Estimated by a model fitted to DFT

* Cu2O [Pn-3m], Mo migration by the interstitial mechanism, cuprite, charge +4: ML-predicted DFT-HSE06 migration barrier 0.97 eV
* alumina [R-3c], oxygen-vacancy-assisted migration of oxygen-site phosphorus, corundum, q = +3: surrogate DFT-r2SCAN migration barrier 2.44 eV
* cubic gallium arsenide, C_i-B_Ga pair: ML-predicted DFT-HSE06 (remark: shallow levels aren't counted) double donor level (2+/+) above E_v 0.11 eV
* germanium dioxide [P42/mnm], interstitial arsenic (As_i) diffusion, rutile, q = -1: ML-estimated DFT-HSE06 migration barrier 1.1 eV